PtSn2/BeTe(110) Schottky junction
functional: ML-DFT-r2SCAN
specific interface energy γi: 0.83 J/m²

HfGa3/AlN(0001) Schottky junction
functional: ML-DFT-r2SCAN
specific interface energy γi: 1.84 J/m²

tetragonal cerium cadmium vanadium oxide CeCdV2O8 [I-4m2]
functional: ML-DFT-HSE06
electronic contribution to the dielectric constant: 4.67

triclinic magnesium manganese nitride Mg2Mn3N7 [P-1], (0 1 0) slab
functional: ML-DFT-r2SCAN
surface energy: 0.72 J/m²

monolayer MoTe2–Ga0.8Sc0.2O1.5 interface
functional: ML-r2SCAN with hybrid band edges
remark: a learned potential made the glass; this method failed a lab check
conduction-edge offset (Ga0.8Sc0.2O1.5 minus MoTe2): 0.20 eV

orthorhombic thulium aluminum oxide Tm5Al2O2 [Imma]
functional: ML-DFT-r2SCAN
remark: 4f levels left out
predicted energy band gap: 0.00 eV

Al3O4(OH) [P-1], (010) surface
functional: ML-DFT-r2SCAN
ionization potential: 5.98 eV

cubic Li4Al3Ge3O12Cl [P-43n]
functional: ML-DFT-r2SCAN
electron effective mass: 0.51 m₀

hexagonal zirconium zinc oxide ZrZn3O8 [P-6]
functional: ML-r2SCAN+U+rVV10
predicted energy band gap: 2.33 eV

orthorhombic Y3Cu12Se10S2 [Immm]
functional: ML-DFT-r2SCAN
shear elastic modulus: 28.5 GPa

orthorhombic PtSbTe [Pca21]
functional: ML-DFT-r2SCAN
shear elastic modulus: 40.7 GPa

amorphous CoTiB alloy (atomic ratio Co:Ti:B = 63:21:16)
functional: ML-DFT-r2SCAN
remark: a learned potential made the glass; the modulus is about 15% above a fully relaxed glass's
Young's modulus E: 168 GPa

Ge4PAs [C2/c]
functional: ML-DFT-HSE06
predicted energy band gap: 0.61 eV

triclinic barium gadolinium magnesium oxide Ba5Gd8Mg4O21 [P1]
functional: ML-DFT-r2SCAN
hole effective mass: 4.8 m₀

tetragonal SmCr4Al8 intermetallic [I4/mmm], neutral vacancy on the chromium sublattice (V_Cr), in the chromium-rich limit
functional: ML-DFT-r2SCAN
formation energy E_f: 1.47 eV

hexagonal copper magnesium molybdenum oxide CuMgMo3O8 [P63mc], (11-20) slab
functional: ML-r2SCAN+U
ionization potential: 5.45 eV